Estimates, from a fitted model

# ML-estimated thermal conductivity [W/(m K)]; ML-estimated Debye temperature Θ_D [K]; ML-estimated formation enthalpy [eV per atom]
NdScTe: 5.2, 230, -1.16
Ag₈O₆Si: 1.07, 190, -0.73
NPr₂: 10.2, 250, -1.04
Mn0.63Zn0.37Te [F-43m]: 3.06, 180, -0.53
Cs₆La₆O₅₅P₁₂: 1.86, 300, -2.52
P₂Se₄.₇S₀.₃: 1.72, 160, -0.10
Cd₂Te₄Ti [#70]: 0.73, 150, -0.55
AgSb0.2Bi0.8Se2: 0.443, 170, -0.26
CoGa₂ [#70]: 29.7, 400, -0.25
Bi₀.₉₉Si₀.₀₁Sb₀.₁₅: 6.8, 120, 0.00
P₄Si₃: 12.0, 490, -0.23
Cu₀.₀₂₅Ni₀.₀₂₅Te₂.₉As₁.₉: 1.03, 180, -0.05
Mg3As1.7P0.3: 2.83, 350, -0.77
Fe₃Ga₅O₁₂ [#230]: 7.3, 580, -2.03
In₀.₀₃₅Ge₀.₉₆₅Te: 1.68, 210, -0.20
InPdY: 13.1, 220, -0.86